# Predictions of a model fitted to DFT for real and hypothetical materials

| Formula | Symmetry | System | Method | γ_surf [J/m2] |
|---|---|---|---|---|
| V2BeSi3 | C2/m | (100) slab | ML-r2SCAN | 1.81 |
| K4V2O5S2 | C2/m | (010) surface | ML-r2SCAN | 0.28 |
| YSiP12Os3Se | P21/c | (010) surface | ML-r2SCAN | 1.30 |
| C14H13NOS | P21 | (100) slab | ML-r2SCAN+rVV10 | 0.09 |
| Mg16Si7CO40 | Cm | (11-1) slab | ML-r2SCAN | 0.93 |
| PtRh4Sr2B4 | Fmmm | (001) slab | ML-r2SCAN | 1.77 |
| MgCs2S2 | Ibam | (110) slab | ML-r2SCAN+rVV10 | 0.27 |
| Ga2Co5Mn5 | C2/m | (001) slab | ML-r2SCAN | 1.98 |